To the reader: each result here is what a machine-learned model estimates the named functional would give, not a calculation or measurement. Some random noise has been added.

The table lists the estimated HSE06 defect-pair binding energy (all species neutral, positive for attraction) for the 1NN complex of the N_O substitutional defect with Sc at an interstitial site in θ-Al2O3 as about 5.4 eV.
What does estimated HSE06 give for the binding energy (separated minus paired, all defects neutral) of the 1NN complex of the Br_N substitutional defect with an interstitial S atom in wurtzite GaN? 1.6 eV.
The pair binding energy (neutral charge states, negative if unbound) obtained with estimated HSE06 for an extra Cl atom between lattice sites and Au at an interstitial site in adjacent positions in the rutile GeO2 lattice is 1.0 eV.
For the binding energy (energy released when two neutral defects form a neutral pair) of the Sb-on-O substitution in the first coordination shell of Br on the O sublattice in La2O3, estimated HSE06 yields 2.08 eV.
